Estimates, from a fitted model

Columns: ML-estimated Debye temperature [K]; ML-estimated room-temperature thermal conductivity [W/(cm K)]; ML-estimated bulk modulus [GPa]; ML-estimated volume per atom [Å³]; ML-estimated modulus of elasticity [GPa]
Ir0.9Pt0.1Te2: 200 0.075 82 23.7 100
ZrMn6In6: 300 0.067 82 17.99 130
B4.2Mo0.01W0.99: 790 0.66 276 7.92 555
ScMn6V3Si6B4: 690 0.056 183 11.43 310
Na0.57Ca0.43Cu3Ru4O12: 530 0.060 226 10.14 210
Nb0.23V0.77: 330 0.155 169 14.84 110
SrIr3Al2: 320 0.204 165 17.14 210
YbB4W: 580 0.136 237 10.21 400
Ce3Sb4Ni3: 270 0.0220 82 22.2 120
Cs18Zn3B2P2O20: 170 0.0058 30.5 22.8 29
AuCo2: 290 0.52 171 13.11 160
Sc0.8V0.2N0.86O0.13: 680 0.069 188 11.33 300
CaCu2As2: 280 0.152 74 17.78 80
YbTiNb: 200 0.126 72 21.9 70
VNi2Ge: 270 0.101 181 12.12 120
BaPt1.2Si0.8Bi2: 170 0.0200 61 27.5 62
BaMg2As2: 320 0.0495 44.8 26.9 80
Ti2Na2Bi2S: 170 0.0125 41.6 23.8 50
NiH9C2Br2NO4: 280 0.0161 18.8 10.93 25
HfO12: 240 0.0171 17.1 15.06 29
NiSnTa: 300 0.108 154 17.30 180
Hf0.94Te0.06O2 [P21/c]: 450 0.056 190 11.71 250
ReTe2 (rhenium ditelluride): 170 0.055 42.6 25.4 68
InNi3Te2 [P63/mmc]: 210 0.195 63 18.42 76